These calculated values have been blurred a little, so none is exact.

System: a vacancy of O next to interstitial H in β-Ga2O3 (C2/m) (remark: the atom fills the vacancy); functional: approximate r²SCAN; binding energy Eb (positive if bound) for V_{O}^0 + H_{i}^+ → (V_{O}–H_{i})^+: about 0.4 eV.
Density functional theory with approximate r2SCAN+rVV10 with HSE06 band edges puts the conduction band step from MoS2 to arsenene for arsenene/molybdenum disulfide bilayer at 0.5 eV.
Approximate r²SCAN predicts the energy with respect to the main interfacial site when replacing arsenic in the first atomic layer of GaAs for Sb replacing As at the interface between Al0.5Ga0.5As and the GaAs(001) substrate (1.56×10¹⁴ per cm²) to be about 0.11 eV.
Estimated lowest energy found at a separation of 4.6 Å relative to the nearest-neighbor pair (charge state -4) for a defect pair of a substitutional Ba impurity at the Hf site and a substitutional C impurity at the O site (Ba_{Hf}–C_{O}) in monoclinic hafnium(IV) oxide (P21/c, monoclinic) (approximate r²SCAN): about -1.1 eV.
